Estimates, from a fitted model

Columns: ML-estimated bandgap [eV]; ML-estimated ΔH_f [eV/atom]; ML-estimated Debye temperature [K]; ML-estimated thermal conductivity [W/(m K)]; ML-estimated volume modulus [GPa]
Nd₄S₃O₄ 2.65 -3.1 323 3.34 100
zinc manganese boride ZnMnB₁₄ 1.51 -0.14 1018 20.6 200
Al0.14Ga0.86AgO2 2.61 -1.6 376 4.04 160
FeSi4Sb4 0.59 -0.06 338 3.58 73
aluminum gallium phosphide Al₀.₃₁Ga₀.₆₉P 2.35 -0.60 457 29.6 90
silver gallium indium telluride AgGa₀.₁₁In₀.₈₉Te₂ 1.03 -0.30 159 1.26 36
Nd₀.₉₇Pr₀.₀₃CaTeO 1.46 -2.5 242 6.5 65
IrAsS 1.62 -0.70 391 15.5 180
Ti0.99Zr0.01SiRu2 0.21 -0.9 543 13.2 250
gallium aluminum antimonide Ga₀.₄Al₀.₆Sb 1.31 -0.25 284 16.2 57
samarium dysprosium tantalum oxide Sm₀.₀₆Dy₂.₉₄TaO₇ 4.37 -3.7 424 1.18 150
NiSbO₂I 2.16 -1.1 206 2.41 37
W₂MoNaCO₁₀ 2.55 -2.0 330 2.21 75
In₃Ge₂Sb₅Te₂S₁₂ 1.62 -0.40 201 0.65 29
AgBiW₂Te₆ 0.25 -0.13 154 0.83 40
indium mercury telluride In₈HgTe₁₃ 0.92 -0.39 156 0.79 27
CsYbHgSe3 1.82 -1.3 137 0.65 26
Bi₄Si₃O₁₁.₂₈Ge₀.₇₂ 3.85 -2.1 352 2.11 70
LiIn(GeO3)2 4.51 -2.0 458 6.3 100
Ga₀.₉₆Ge₀.₀₄V₄Se₈ 0.17 -0.9 289 2.05 80
SiSe₂O₆ 5.75 -1.6 392 4.82 39
ZnSr₂O₂Br₂ (I4/mmm, No. 139) 3.52 -2.5 269 1.81 51
zinc magnesium sulfide Zn₀.₁Mg₀.₉S 4.75 -1.7 498 3.13 76
cesium zinc selenide Cs₂ZnSe₂ (Ibam, No. 72) 3.50 -1.3 140 0.74 19